# Predictions of a model fitted to DFT for real and hypothetical materials

We ran ML-r2SCAN+rVV10 with HSE06 band edges on cubic LaH₂(110) deposited on orthorhombic SnS(100) (remark: this method failed a lab check) and found that its electron barrier is -0.09 eV.